Compound	Method	Remark	Static relative permittivity
amorphous Zn59Sn41 oxide	ML-r2SCAN meta-GGA	a learned potential made the glass	14.5
a-Al2O3-TiO2 (47.1 mol% Al2O3, balance TiO2)	ML-r2SCAN meta-GGA	a learned potential made the glass	14.5
a-Al2O3-GeO2 (37.9 mol% Al2O3, balance GeO2)	ML-r2SCAN meta-GGA	a learned potential made the glass	8.5
a-SnO2-TiO2 (27 mol% TiO2, balance SnO2)	ML-r2SCAN meta-GGA	a learned potential made the glass	16.8
a-Y0.91Ca0.09O0.06N0.93	ML-r2SCAN meta-GGA	a learned potential made the glass	20.0
amorphous Si60In28Al12 oxide	ML-r2SCAN meta-GGA	a learned potential made the glass	6.96
amorphous Ge19Se48Te33	ML-r2SCAN meta-GGA	a learned potential made the glass	14.0
a-Si0.49C0.4H0.11 (mass density 2.502 g cm⁻³)	ML-r2SCAN meta-GGA	a learned potential made the glass	11.7